Surrogate-model predictions

* Ta₃B₂(111) [P4/mbm] on a KrF₂(112) [I4/mmm] substrate: surrogate r2SCAN+rVV10 (remark: this method failed a lab check: work of separation) work of separation 6.6 J/m²
* LaRu₂(110) [Fd-3m] on a La₄O₄Se₃(110) [Amm2] substrate: surrogate r2SCAN+rVV10 (remark: this method failed a lab check: work of separation) work of separation 2.4 J/m²